1. Rb2Y4Cu4Se9 (C2/m), (0 0 1) slab, from the bulk band edges: ML-DFT-HSE06 VBM depth below vacuum 4.69 eV
2. Sr2BaSbN (P4/mmm), (1 0 0) slab, from the bulk band edges: ML-DFT-HSE06 VBM depth below vacuum 2.00 eV
3. Mg2YRuO6 (P21/c), (2 0 1) slab, from the bulk band edges: ML-DFT-r2SCAN VBM depth below vacuum 5.99 eV
4. Co(BF4)F (C2/c), (1 0 0) slab, from the bulk band edges: ML-r2SCAN+U VBM depth below vacuum 7.69 eV